Approximate values from a learned model for possibly hypothetical materials.

ML-r²SCAN run on Sm2Cu5Al5 [Pmmm], V_Sm×, Sm-rich conditions finished: defect formation energy = 3.4 eV
an ML model of the study of adsorption in HSE06+D4 (starting from r2SCAN's structures) run on chalcopyrite BeSnP2, (110) surface plane finished: ΔE_O* (HSE06+D4) = -0.1 eV